Learned estimates of DFT results for possibly hypothetical materials (not first-principles results).

ML-r2SCAN predicts that the (111) surface of MgWPt2 in Fm-3m has a work function of 4.1 eV.
ML-r²SCAN and r²SCAN+rVV10 gives La3SbSe6 in Cmc21 a static k value of 18.
ML-r²SCAN+rVV10 with HSE06 band edges predicts that I-42d AgInS2(110) on P63/mmc BN(0001) has a hole barrier from AgInS₂ into BN of 0.6 eV.
ML-r2SCAN predicts that amorphous SiO2/HfO2 with an oxide layer of 75% Mo and 25% Sn (remark: a learned potential made the glass; this method failed a lab check; the HfO2 is largely crystalline) has a gate threshold voltage shift of -0.23 V.
ML-r²SCAN+rVV10 gives SbAsH₁₈C₁₉SeN₂ in P1, No. 1 a m_e* of 5 m₀.
ML-r²SCAN+rVV10 with HSE06 band edges predicts that P42/mnm SnO2(100) on F-43m BP(110) has a hole barrier from SnO₂ into BP of -2.8 eV.
ML-PBEsol gives the (130) surface plane of MgTi₈ in Cmcm, No. 63 a work function of 3.7 eV.
ML-r2SCAN gives the ZrO₂/PtSi interface (remark: a learned potential made the glass; this method failed a lab check) a Φ_m,eff of 4.2 eV.
ML-r²SCAN+rVV10 gives Au₃BiMnS₁₀ in P1̄, No. 2 a predicted bandgap of 0.2 eV.
ML-r²SCAN with HSE06 band edges gives a N_{Te} center in Co₂Ge₃Te₃ in R3̄, No. 148 (remark: further charges may be stable) a trap level E_t − E_v (0/−1) of 0.3 eV.
ML-r²SCAN+rVV10 with HSE06 band edges gives a KNO₃(112̄0)/CaCN₂(112̄0) heterostructure a hole barrier from KNO₃ into CaCN₂ of -2.5 eV.
ML-r2SCAN predicts that Ag₈Ba₃In₁₅Mg₂Sn in Pm, No. 6 has a free-carrier plasma frequency of 3.7 eV.
ML-r2SCAN predicts that CeCu₂Li₂S₄ in Fdd2, No. 43 (remark: without LO-TO splitting) has an ω_max(Γ) of 398 cm⁻¹.
ML-r2SCAN predicts that the (100) surface plane of Cs₄Hg₁₆La₂Pt₃ in C2/m, No. 12 has a surface energy σ of 0.3 J m-2.
ML-r2SCAN gives an amorphous SiO₂/HfO₂ gate stack with 75% La–25% B oxide dipole layer (remark: a learned potential made the glass; this method failed a lab check; the HfO2 is largely crystalline) a gate threshold voltage shift of -0.55 V.
ML-r²SCAN+rVV10 with HSE06 band edges predicts that a Ta(110)/AlN(0001)A stack (remark: this method failed a lab check) has an n-type SBH of 2.7 eV.